formula & theory & remark & density [g/cm³] \\
\hline
glassy indium-antimony-tellurium (22 at.% In, 6 at.% Sb and 72 at.% Te) & ML-r2SCAN+rVV10 & a learned potential made the glass & 5.8 \\
glassy aluminum-antimony-selenium-sulfur (8 at.% Al, 27 at.% Sb, 62 at.% Se and 3 at.% S) & ML-r2SCAN+rVV10 & a learned potential made the glass & 4.9 \\
glassy germanium-antimony-sulfur (17 at.% Ge, 15 at.% Sb and 68 at.% S) & ML-r2SCAN+rVV10 & a learned potential made the glass & 3.1 \\
amorphous zirconium-aluminum (77 at.% Zr and 23 at.% Al) & ML-DFT (r2SCAN) & a learned potential made the glass & 5.9 \\